ScSiSe3 (R-3, No. 148); ML-r²SCAN+rVV10; compression modulus: 32.9 GPa
SrCaPu2H10 (Cmc21, No. 36); ML-r²SCAN; average electron effective mass: 5.5 m_e
Tl6O2Se (P31m, No. 157); ML-r²SCAN; low-frequency dielectric constant: 31.6
In2W3N4 (R-3m); ML-r²SCAN; intraband plasma frequency: 4.41 eV
Ti2VGa2 (P4/mbm, No. 127); ML-r²SCAN; formation energy from the elements: -0.44 eV/atom
(110) V5SnN2 surface (I4/mcm, No. 140); ML-r²SCAN; surface energy σ: 1.84 J m-2
CdScAsF2 (P3m1, No. 156); ML-HSEsol (remark: without LO-TO splitting); maximum zone-center phonon frequency (no LO-TO splitting): 364 cm⁻¹
amorphous aluminum lead magnesium zirconium oxide (Pb/(Al+Pb+Mg+Zr) = 0.25, Mg/(Al+Pb+Mg+Zr) = 0.22, Zr/(Al+Pb+Mg+Zr) = 0.09); ML-r²SCAN with HSE06's shift (remark: a learned potential made the glass; this method failed a lab check); predicted Tauc optical gap: 3.81 eV